Estimates, from a fitted model

For each compound: ML-estimated Debye temperature [K]; ML-estimated bulk modulus K [GPa]; ML-estimated highest phonon frequency [cm⁻¹]
CdSiTe3 = 170, 32, 454
Co5PK2 = 250, 46, 448
Ba2CuSe0.06W0.94O6 (I4/m, #87) = 340, 120, 842
NdScP = 330, 77, 303
LuCo4Si = 380, 170, 369
NaZn(CO3)(OAg) (Pmn21, #31) = 290, 62, 1469
NiRhN2 (P41, #76) = 420, 200, 697
Sb4Ir2O11 = 390, 150, 744
Sr3Mn3Cr2Si3O15 = 490, 120, 981
HfNbFe = 290, 170, 285
barium holmium tantalate = 430, 160, 816
K2Tb4Cu4S9 = 280, 58, 310
PrBe13 = 890, 110, 873
NdCu0.96Ag0.1As2 = 270, 90, 211
Nb0.1V0.9 = 360, 170, 302
GdGePd = 260, 110, 221
Li0.7Ba0.3Sn5 = 180, 41, 223
Na3Mg4Fe3Si5 = 400, 61, 403
CeGe2Pd (Cmcm, #63) = 270, 100, 234
Re3P7 = 560, 210, 532
La2Al4NiIrO4 = 380, 130, 594
Ti2FePd = 350, 160, 282
LaCo4Sb12 = 300, 90, 250
YGa13 = 280, 68, 240